Estimates, from a fitted model

For each compound: ML-estimated bulk modulus [GPa]; ML-estimated total thermal conductivity [W/(m K)]; ML-estimated enthalpy of formation [eV/atom]; ML-estimated polycrystalline shear modulus [GPa]
K12Pt4Au21 = 63 29.8 -0.31 21.9
Nd2Ru12As7 = 184 9.4 -0.46 83
Sb3O4Br0.08Cl0.92 = 30.7 1.40 -1.40 19.1
Ba0.3Fe0.7O = 84 2.78 -1.95 38.5